Machine-learning estimates, not calculations

When a Be–I defect pair (Be(i)–I(Si)) in 3C-carborundum is calculated with ML-hybrid DFT (HSE06), the binding energy of the complex for I(Si)• + Be(i)× ⇌ (I(Si)–Be(i))• (> 0 is attractive) is 1.28 eV.

When a Sc–As defect pair (Sc(Si)–As(Si)) in quartz (silicon(IV) oxide) [P3221] is calculated with estimated hybrid DFT (HSE06), the binding energy of the complex for neutral defects (> 0 is attractive) is 4.47 eV.

We ran ML-hybrid DFT (HSE06) on a Cl–Cd defect pair (Cl(O)–Cd(Ge)) in α-quartz germanium oxide and found that its binding energy of the complex for Cd(Ge)• + Cl(O)• ⇌ (Cd(Ge)–Cl(O))•• (> 0 is attractive) is 0.86 eV.

We ran surrogate hybrid DFT (HSE06) on a Cr–B defect pair (Cr(i)–B(N)) in h-boron nitride [P63/mmc] and found that its binding energy of the complex for neutral defects (> 0 is attractive) is 4.72 eV.

When Hf on Sn's site next to S on O's site in rutile SnO2 [P42/mnm] is calculated with estimated hybrid DFT (HSE06), the binding energy of the complex for Hf(Sn)× + S(O)•••••• ⇌ (Hf(Sn)–S(O))•••••• (> 0 is attractive) is 0.6 eV.

We ran estimated hybrid DFT (HSE06) on a Fe–Ge defect pair (Fe(i)–Ge(Y)) in C-type yttrium(III) oxide and found that its binding energy of the complex for Ge(Y)′′ + Fe(i)× ⇌ (Ge(Y)–Fe(i))′′ (> 0 is attractive) is 1.03 eV.

When F on O's site next to interstitial Na in monoclinic HfO2 [P21/c] is calculated with ML-estimated hybrid DFT (HSE06), the binding energy of the complex for neutral defects (> 0 is attractive) is 0.7 eV.

We ran ML-estimated hybrid DFT (HSE06) on a La–Au defect pair (La(Si)–Au(Si)) in diamond cubic elemental silicon [Fd-3m] and found that its binding energy of the complex for E_F at the VBM (> 0 is attractive) is 1.63 eV.